Surrogate-model predictions

At the surrogate r2SCAN+rVV10 level, a Sr2Ge(001)/cubic ZnS(100) stack shows an interface separation energy of 1.45 J/m2.